Estimates for ideal, clean interfaces

According to ML-predicted r2SCAN+rVV10, SrMg(100) [Pm-3m] deposited on LuIr2(100) [Fd-3m] has a work of separation of 3 J m⁻². At the ML-predicted r2SCAN+rVV10 level, Ag2F(10-10) [P-3m1] deposited on TaTe4(100) [P4/mcc] shows a work of separation of 0.8 J m⁻². At the ML-predicted r2SCAN+rVV10 level, BiGaO3(001) [Pcca] deposited on BaSiN2(010) [Cmce] shows a work of separation of 0.6 J m⁻². According to ML-predicted r2SCAN+rVV10, TiB(001) [Pnma] deposited on RbF(100) [Fm-3m] (remark: this method failed a lab check: work of separation) has a work of separation of 0.9 J m⁻². According to ML-predicted r2SCAN+rVV10, Ni(111) on YVO4(110) (zircon structure) (remark: this method failed a lab check: a work of adhesion's change between two substrates) has a work of separation of 1.2 J m⁻². According to ML-predicted r2SCAN+rVV10, Fddd TiGe2(010) on Fm-3m Mg2Si(111) (remark: this method failed a lab check: work of separation) has a work of separation of 1 J m⁻². According to ML-predicted r2SCAN+rVV10, YCu5(10-10) [P6/mmm] deposited on CoSn2(101) [I4/mcm] has a work of separation of 2.3 J m⁻². At the ML-predicted r2SCAN+rVV10 level, Cu2SiSe3(010) [Cc] deposited on RbTmS2(0001) [R-3m] shows a work of separation of 0.3 J m⁻². At the ML-predicted r2SCAN+rVV10 level, P42/mnm IrO2(100) on Pm-3m Ca3SnO(110) (remark: this method failed a lab check: work of separation) shows a work of separation of 2.5 J m⁻². According to ML-predicted r2SCAN+rVV10, the interface between Tl(0001) and α-silicon nitride-type Si3N4(10−10) (remark: this method failed its lab check) has a work of separation of 1.1 J m⁻². At the ML-predicted r2SCAN+rVV10 level, the interface between TiN(001) and IrO2(110) (remark: this method has passed no lab check, and failed one on pairs that react) shows a work of separation of 3.1 J m⁻². According to ML-predicted r2SCAN+rVV10, NiSb(10-10) [P63/mmc] deposited on Zr3GeO8(001) [I-42m] (remark: this method failed a lab check: work of separation) has a work of separation of 0.4 J m⁻². At the ML-predicted r2SCAN+rVV10 level, W(100) [Pm-3n] deposited on ScRh3(100) [Pm-3m] shows a work of separation of 5.8 J m⁻². At the ML-predicted r2SCAN+rVV10 level, Pt(100) [Fm-3m] deposited on LaCu2(0001) [P6/mmm] shows a work of separation of 4.3 J m⁻². At the ML-predicted r2SCAN+rVV10 level, Ir3Si(101) [I4/mcm] deposited on YIr2(111) [Fd-3m] shows a work of separation of 4.5 J m⁻². At the ML-predicted r2SCAN+rVV10 level, PbTe(100) [Fm-3m] deposited on GaN(110) [F-43m] shows a work of separation of 1 J m⁻². According to ML-predicted r2SCAN+rVV10, RhSi(110) [P213] deposited on GaN(110) [F-43m] (remark: this method failed a lab check: work of separation) has a work of separation of 2.9 J m⁻². According to ML-predicted r2SCAN+rVV10, Tc(10-10) [P63/mmc] deposited on Mg3Sb2(0001) [P-3m1] (remark: this method failed a lab check: work of separation) has a work of separation of 2.2 J m⁻². According to ML-predicted r2SCAN+rVV10, Nb3Sn(111) [Pm-3n] deposited on NbIr(100) [P4/mmm] has a work of separation of 5.1 J m⁻². At the ML-predicted r2SCAN+rVV10 level, BaMoO3(100) [Pm-3m] deposited on NbRu(101) [P4/mmm] shows a work of separation of 3.2 J m⁻². At the ML-predicted r2SCAN+rVV10 level, Pm-3m LaCd(111) on P63/mmc Al5C3N(0001) (remark: this method failed a lab check: work of separation) shows a work of separation of 1.2 J m⁻². According to ML-predicted r2SCAN+rVV10, SrZnO2(100) [Pnma] deposited on Ca3SiO(110) [Pnma] has a work of separation of 1.7 J m⁻². According to ML-predicted r2SCAN+rVV10, NaCl(100) [Fm-3m] deposited on Ge3N4(10-10) [P31c] has a work of separation of 0.8 J m⁻². At the ML-predicted r2SCAN+rVV10 level, Hf(10-10) [P63/mmc] deposited on BaBr2(101) [Pnma] (remark: this method failed a lab check: work of separation) shows a work of separation of 1 J m⁻². According to ML-predicted r2SCAN+rVV10, the interface between Co(0001) and ZrSi(111) (remark: this method has passed no lab check, and failed one on pairs that react) has a work of separation of 3.5 J m⁻². At the ML-predicted r2SCAN+rVV10 level, MoTe2(001) [P21/m] deposited on CuI(10-10) [P63mc] (remark: this method failed a lab check: work of separation) shows a work of separation of 0.2 J m⁻². According to ML-predicted r2SCAN+rVV10, Fm-3m Cu(111) on R-3c Ni3C(11-23) has a work of separation of 3.6 J m⁻². At the ML-predicted r2SCAN+rVV10 level, Ru(10-11) [P63/mmc] deposited on BaHI(001) [P4/nmm] (remark: this method failed a lab check: work of separation) shows a work of separation of 0.9 J m⁻². At the ML-predicted r2SCAN+rVV10 level, P63/mcm Sc5Si3(0001) on Fm-3m Li2S(111) (remark: this method failed a lab check: work of separation) shows a work of separation of 1 J m⁻². According to ML-predicted r2SCAN+rVV10, MgB2(10-11) [P6/mmm] deposited on TcP3(100) [Pnma] (remark: this method failed a lab check: work of separation) has a work of separation of 2.1 J m⁻². At the ML-predicted r2SCAN+rVV10 level, AgI(100) [F-43m] deposited on Cu2CdSnS4(001) [I-42m] shows a work of separation of 0.4 J m⁻². According to ML-predicted r2SCAN+rVV10, K(110) [Im-3m] deposited on FeAs2(010) [Pnnm] (remark: this method failed a lab check: work of separation) has a work of separation of 1.1 J m⁻².